ML-r2SCAN meta-GGA gives HfCuIrIn in F-43m a volume of 17 Å³ per atom.